Neural-network predictions for possibly hypothetical materials:

With ML-DFT (r2SCAN), we obtain for MgCuZn₄ (No. 51) a width of hyperbolic range of 0.000 eV.
With ML-DFT (r2SCAN), we obtain for Ba3Mg2Rh4 (C2/m) a width of hyperbolic range of 0.000 eV.
Calculations on Hf₂Pd₉S (No. 123) with ML-DFT (r2SCAN) yield a width of hyperbolic range of 0.000 eV.
Calculations on Y6Zn4NiPd5 (Fmmm) with ML-DFT (r2SCAN) yield a width of hyperbolic range of 0.000 eV.
With ML-DFT (r2SCAN), we obtain for Ga₃Ge₂ (No. 166) a width of hyperbolic range of 0.000 eV.
With ML-DFT (r2SCAN), we obtain for Ti₄RuOs₃ (No. 123) a width of hyperbolic range of 0.000 eV.
Calculations on La₂Pt₉Cu (No. 123) with ML-DFT (r2SCAN) yield a width of hyperbolic range of 0.000 eV.
With ML-DFT (r2SCAN), we obtain for SrCu₂In₃ (No. 63) a width of hyperbolic range of 0.000 eV.
Calculations on Sc₃RhAl₂ (No. 123) with ML-DFT (r2SCAN) yield a width of hyperbolic range of 0.000 eV.
With ML-DFT (r2SCAN), we obtain for Ce₈Ge₃SiTe₄ (No. 166) a width of hyperbolic range of 0.000 eV.
Calculations on Al8Ni4Ir3Pd9 (Pmm2) with ML-DFT (r2SCAN) yield a width of hyperbolic range of 0.000 eV.
Calculations on Ba3Cu2Sn7 (Cmmm) with ML-DFT (r2SCAN) yield a width of hyperbolic range of 0.000 eV.
With ML-DFT (r2SCAN), we obtain for La₂CuSn (No. 123) a width of hyperbolic range of 0.000 eV.
With ML-DFT (r2SCAN), we obtain for Ga₅Fe (No. 189) a width of hyperbolic range of 0.000 eV.
With ML-DFT (r2SCAN), we obtain for Ti₅V₂Ni₂Sn₃ (No. 63) a width of hyperbolic range of 0.000 eV.
Calculations on TiSbSe₄ (No. 12) with ML-r2SCAN+rVV10 yield a width of hyperbolic range of 0.255 eV.
With ML-DFT (r2SCAN), we obtain for Sc₂AgGe₂ (No. 127) a width of hyperbolic range of 0.000 eV.
Calculations on Sc₂Ru₂Sn (No. 15) with ML-DFT (r2SCAN) yield a width of hyperbolic range of 0.000 eV.
Calculations on ScZr₂Pd₂ (No. 127) with ML-DFT (r2SCAN) yield a width of hyperbolic range of 0.000 eV.
With ML-DFT (r2SCAN), we obtain for ZrNi₅As₂ (No. 71) a width of hyperbolic range of 0.000 eV.
With ML-DFT (r2SCAN), we obtain for MnRhIr3 (Cm) a width of hyperbolic range of 0.000 eV.
With ML-DFT (r2SCAN), we obtain for Pd₄P (No. 186) a width of hyperbolic range of 0.000 eV.
Calculations on ScSb₃Ni₂ (No. 26) with ML-DFT (r2SCAN) yield a width of hyperbolic range of 0.000 eV.
Calculations on ScYAg₂Sb₄ (No. 99) with ML-r2SCAN+rVV10 yield a width of hyperbolic range of 0.280 eV.
With ML-DFT (r2SCAN), we obtain for Y₃Ti₉Pt₄C₄ (No. 167) a width of hyperbolic range of 0.000 eV.
Calculations on La₂AcBC₂N (No. 63) with ML-DFT (r2SCAN) yield a width of hyperbolic range of 0.001 eV.
Calculations on Ba₂PmNb₂Zn₂₅ (No. 129) with ML-DFT (r2SCAN) yield a width of hyperbolic range of 0.000 eV.
Calculations on TbRh₆Zn₅ (No. 65) with ML-DFT (r2SCAN) yield a width of hyperbolic range of 0.000 eV.
With ML-DFT (r2SCAN), we obtain for In4CoPt2 (R-3m) a width of hyperbolic range of 0.000 eV.
With ML-DFT (r2SCAN), we obtain for Hf₆Ta₄Au₇N₅ (No. 63) a width of hyperbolic range of 0.000 eV.
Calculations on La₆Y₃Pb₂N₄ (No. 25) with ML-r2SCAN+rVV10 yield a width of hyperbolic range of 0.000 eV.
Calculations on NiRuIrPt (P4mm) with ML-DFT (r2SCAN) yield a width of hyperbolic range of 0.000 eV.